Output of a DFT surrogate

Q: What does ML-r2SCAN+rVV10 give for non-crystalline 58.7La2O3·41.3SiO2 (remark: a learned potential made the glass)?
A: The energy of formation ΔEf is -3.6 eV/atom.

Task: estimate the ML-r2SCAN+rVV10 result for amorphous In60Sb29Si11 oxide (remark: a learned potential made the glass).
Answer: energy of formation ΔEf -1.9 eV/atom

Q: What does ML-r2SCAN give for S4 Sb1 Y5 [C2/m]?
A: The intraband plasma frequency is 4.2 eV.

Q: What does ML-r2SCAN give for K3 O12 Ta3 Y2 [P-62m]?
A: The static k value is 31.

Q: What does ML-HSE06 give for Bi1 Cd2 Ga1 O6 [P4/n]?
A: The ion-clamped dielectric constant is 5.0.

Task: estimate the ML-r2SCAN+U result for Ni1 S4 U1 [Imma].
Answer: effective mass of holes 1.8 m₀

Task: estimate the ML-r2SCAN result for K1 O12 P4 Pr1 [C2/c] (at T = 300 K).
Answer: lattice contribution to thermal conductivity in the isotopically pure limit 1.2 W/m-K

Q: What does ML-r2SCAN+rVV10 with HSE06 band edges give for a NiSi2(110) contact to 1L ZrNCl (remark: this method failed a lab check)?
A: The ΦBn is 0.3 eV.

Task: estimate the ML-r2SCAN+rVV10 result for Sb2O3 in bilayer form (remark: this method failed a lab check).
Answer: W_sep 0.35 J/m^2

Q: What does ML-r2SCAN give for Al3 Ir2 Sc8 Zn3 [P-1]?
A: The predicted bandgap is 0.0 eV.

Q: What does ML-r2SCAN+rVV10 give for non-crystalline Ge24Sb33Se43 (remark: a learned potential made the glass)?
A: The density is 5.2 g cm⁻³.

Q: What does ML-r2SCAN+rVV10 with HSE06 band edges give for an IrTe2 contact to 1L GeS (remark: this method failed a lab check)?
A: The ΦBn is 1.7 eV.

Q: What does ML-HSE06 + SOC give for the In0.0625Al0.625Ga0.3125Sb/In0.3125Al0.6875As0.875Sb0.125 heterojunction (substrate: GaSb(001)) (remark: this method failed a lab check)?
A: The barrier height for electrons going from the first layer to the second layer is -0.6 eV.

Task: estimate the ML-HSE06 result for As1 Cu1 In1 O5 [P4/nmm].
Answer: predicted bandgap 3.5 eV

Q: What does ML-r2SCAN give for a (001)-oriented surface of Ca1 La2 Mg3 Ru3 Si6 [I-4m2]?
A: The surface formation energy is 1.0 J/m^2.

Q: What does ML-r2SCAN+rVV10 with HSE06 band edges give for Ir(111)/fluorite-structured CaF2(111)?
A: The ΦBn is 4.6 eV.

Q: What does ML-r2SCAN give for potassium dimolybdate (K2Mo2O7) [P-1]?
A: The E_f is -2.2 eV/atom.

Q: What does ML-r2SCAN+rVV10 give for Fm-3m Co2MnSn(111) on I-42d MgGeP2(110) (remark: this method failed a lab check)?
A: The ideal work of separation is 3.1 J/m^2.

Q: What does ML-r2SCAN give for La2MgGe2 [P4/mbm]?
A: The G is 44 GPa.

Q: What does ML-r2SCAN give for a (100)-oriented surface of strontium bismuth niobate (SrBi2Nb2O9) [Aea2] (from the bulk band edges)?
A: The ionisation energy is 7.2 eV.

Task: estimate the ML-r2SCAN with HSE06's shift result for non-crystalline Si0.56Al0.42Zr0.02O1.029N0.507 (remark: a learned potential made the glass; this method failed a lab check).
Answer: predicted optical band gap (Tauc) 4.8 eV

Task: estimate the ML-r2SCAN with HSE06 band edges result for magnesium incorporated on the indium sublattice (MgIn) in Ga3 In1 P4 [P-43m] (remark: further charges may be stable).
Answer: (−/0) acceptor level above the valence band 0.1 eV

Q: What does ML-r2SCAN+rVV10 with HSE06 band edges give for the Al(100)/SiO2(001) [I-42d] contact (remark: this method failed a lab check)?
A: The ΦBn is 2.8 eV.

Q: What does ML-r2SCAN give for HfZrBiP [P-3m1]?
A: The resistivity ρ at 300 K is 35 μΩ-cm.

Task: estimate the ML-r2SCAN+rVV10 result for a Pd(110) contact to 1L PtS2.
Answer: work of separation without relaxation 1.9 J/m^2

Task: estimate the ML-r2SCAN+rVV10 with HSE06 band edges result for Pnma GeS(001) on P42/mnm TiO2(100).
Answer: barrier height for holes going from the film to the substrate 2.6 eV

Q: What does ML-r2SCAN give for the ScB12/Ga2AsSb(001) interface?
A: The energy per unit interface area is 1.4 J/m^2.

Q: What does ML-r2SCAN give for amorphous W96Sr4 oxide (remark: a learned potential made the glass)?
A: The low-frequency dielectric constant is 12.

Q: What does ML-r2SCAN+rVV10 with HSE06 band edges give for the NaI(110)/BaS(100) interface?
A: The barrier height for holes going from the film to the substrate is -0.4 eV.

Task: estimate the ML-r2SCAN with HSE06's shift result for amorphous Si95Al5 oxynitride with 82% N (remark: a learned potential made the glass; this method failed a lab check).
Answer: predicted optical band gap (Tauc) 4.8 eV

Task: estimate the ML-HSE06 result for BaGd2CuO5 [Pnma].
Answer: predicted bandgap 3.6 eV

Q: What does ML-r2SCAN+rVV10 give for non-crystalline 38.9Bi2O3·33.3ZrO2·27.8HfO2 (remark: a learned potential made the glass)?
A: The energy of formation ΔEf is -2.4 eV/atom.